Machine-learning estimates, not calculations

o-HfO2 (space group Pca21), nearest-neighbor pair of a beryllium atom at an interstitial site and a La_Hf substitution by estimated HSE06 (remark: shallow levels aren't counted) → location of ε(-1/-3) above the valence band edge 5.53 eV